Estimates, from a fitted model

# ML-estimated formation enthalpy [eV atom⁻¹]; ML-estimated volume per atom [Å³ per atom]; ML-estimated thermal conductivity [W/(m K)]
Ce2 N2 O1: -2.39 15.05 5.1
Hf3 Si1: -0.60 19.61 5.6
Ba2Cu3BiO7: -1.64 14.28 2.80
C6 Ga11 Ti5: -0.44 13.32 21.0
NbCo2Si: -0.50 12.47 19.6
Rb2NaCeCl6: -2.44 31.6 0.82
Au2 Lu2 Mg6 Rh3: -0.59 18.68 37.0
O6 S2 Ti1 (No. 14): -1.90 13.87 2.55
TiRu2: -0.33 14.60 14.0
K3Sr2TbP2S10: -1.52 26.0 0.81
Mn2 O7 S1: -1.64 11.95 4.97
F2 K1 O8 Si2 Y3: -3.67 13.18 2.33
Fe8 Ni1: -0.01 11.92 57
CrMoO6: -1.71 14.48 3.63
Sm1.89Bi0.11Ir2O7: -2.23 12.42 3.21
Ho5Ir4: -0.81 21.0 16.8
B6 Rh1: -0.15 7.85 27.3
RuO4: -0.64 15.60 3.62
Br6 Pt1 Rb2 (No. 225): -1.19 31.5 0.65
As1 H4 O4 Re1: -1.00 11.68 2.12
Ba2 Cr1 O5 (No. 12): -2.67 17.04 1.72
Ba2PI: -1.64 40.2 1.17
P4/nmm LaCuS0.8Se0.2O: -2.28 17.19 1.97
Au2 Er3 Ge5 Ho2 Rh6: -0.93 17.80 8.7
As5 La3 Na6: -0.99 26.1 2.09
O2 Yb1: -3.15 12.00 5.8
Mn3 Si1 Ti2: -0.52 13.25 8.5
Bi1 O1 Y3: -1.72 22.2 4.72
Ga2 O2 V1: -1.63 12.31 4.31
Cu1 Pt1 Sn2: -0.37 19.18 48.1
ZnGa2H8: 0.05 13.26 3.23
H8 Ni1 Ta2: -0.02 7.04 19.0